Surrogate-model predictions

Q: What does surrogate r2SCAN give for W migration by the vacancy mechanism in SiC [P63mc] (4H, on C's site, paired with a vacancy of C, charge +1)?
A: The migration barrier is 4.4 eV.

Q: What does estimated r2SCAN give for migration of the S_O–V_O pair in rutile germanium oxide (neutral)?
A: The migration barrier is 3.68 eV.

Q: What does ML-predicted r2SCAN give for diffusion of interstitial In in tetragonal zirconium oxide (+3 charge state)?
A: The migration barrier is 2.11 eV.

Task: estimate the ML-estimated HSE06 result for migration of the Y_Zn–V_Zn pair in zincblende zinc telluride (-1 charge state).
Answer: migration barrier 1.59 eV

Task: estimate the estimated r2SCAN result for diffusion of interstitial Li in zincblende zinc(II) sulfide (+1 charge state).
Answer: migration barrier 0.59 eV

Q: What does estimated HSE06 give for migration of the Cu_Cd–V_Cd pair in zincblende cadmium telluride (-2 charge state)?
A: The migration barrier is 1.24 eV.

Task: estimate the ML-predicted r2SCAN result for migration of the I_Co–V_Co pair in fluorite-type cobalt disilicide.
Answer: migration barrier 2.77 eV

Task: estimate the ML-estimated r2SCAN result for migration of the Cl_O–V_O pair in hexagonal lanthanum(III) oxide (+3 charge state).
Answer: migration barrier 1.42 eV

Q: What does ML-predicted r2SCAN give for migration of the Te_Ta–V_Ta pair in WC-type tantalum mononitride?
A: The migration barrier is 3.81 eV.

Q: What does ML-r2SCAN give for W migration by the interstitial mechanism in Sc2O3 [Ia-3] (bixbyite, charge +1)?
A: The migration barrier is 2.18 eV.

Task: estimate the ML-estimated r2SCAN result for diffusion of interstitial Sb in θ-aluminium oxide (neutral).
Answer: migration barrier 0.29 eV

Q: What does surrogate HSE06 give for C migration by the interstitial mechanism in HfSiO4 [I41/amd] (zircon-type, charge 0)?
A: The migration barrier is 1.56 eV.

Q: What does ML-estimated r2SCAN give for diffusion of interstitial Fe in zincblende zinc(II) selenide (+1 charge state)?
A: The migration barrier is 0.37 eV.

Q: What does ML-predicted r2SCAN give for migration of the Cl_P–V_P pair in zincblende indium(III) phosphide (+3 charge state)?
A: The migration barrier is 2.22 eV.